Surrogate-model predictions

pyrite-type PdSb2(110) deposited on hexagonal Nb3Te4(10-10) was studied in ML-predicted r²SCAN+rVV10, where its work of separation W_sep equals 1.22 J/m^2.